Rough figures, taken from calculations and perturbed at random

polar orthorhombic HfO2, nearest-neighbor pair of a Zr atom occupying a Hf site and Sc substituting for Hf by approximate HSE06 => neutral-state association energy 0.15 eV